Estimates from a network trained on simulations for real and hypothetical materials (not calculations):

## amorphous 93.6SiO$_2$·4.3B$_2$O$_3$·2.1Al$_2$O$_3$
ML-r2SCAN with HSE06's shift results
remark: a learned potential made the glass; this method failed a lab check
estimated E$_{Tauc}$: 7.95 eV

## ML BiOI/VN(100)
ML-r2SCAN+rVV10 with HSE06 band edges results
remark: this method failed a lab check
n-type SBH: -0.51 eV

## Ca$_2$GeSe$_4$Sr (space group P$\bar{1}$)
ML-r²SCAN results
bulk modulus B$_0$: 43.9 GPa

## largely disordered HfRu/ZrO$_2$ gate stack, with 4.5 O/nm² at the interface
ML-r²SCAN results
remark: a learned potential made the glass; this method failed a lab check
eWF: 3.76 eV

## monolayer SnS on Cu3Au(111)
ML-r2SCAN+rVV10 with HSE06 band edges results
remark: this method failed a lab check
n-type SBH: 1.00 eV

## LaSnF7 (space group P21), (001) surface, from the bulk band edges
ML-r²SCAN results
ionization potential: 10.97 eV

## Y$_4$La$_5$N$_{10}$ (yttrium lanthanum nitride) (space group C2/m)
ML-r²SCAN results
formation energy per atom: -1.50 eV/atom

## BiInS$_3$ (bismuth indium sulfide) (space group Pnma), (1 0 0) face
ML-r²SCAN results
ionization potential: 6.19 eV

## B$_2$C$_6$F$_8$O$_6$Ru (space group I4/m)
ML-r2SCAN+rVV10 results
estimated band gap E$_g$: 5.20 eV

## BL ZnGa$_2$O$_4$ (SG #160)
ML-r2SCAN+rVV10 results
remark: this method failed a lab check
work of adhesion (W$_{ad}$): 0.455 J m⁻²

## Ba$_3$O$_5$Sc$_2$Te (space group P4/mmm), (1 0 2) face, from the bulk band edges
ML-r²SCAN results
ionization potential: 3.11 eV

## amorphous Mo$_{69}$Al$_8$Si$_{23}$
ML-r²SCAN results
remark: a learned potential made the glass
gravimetric density: 8.22 g/cc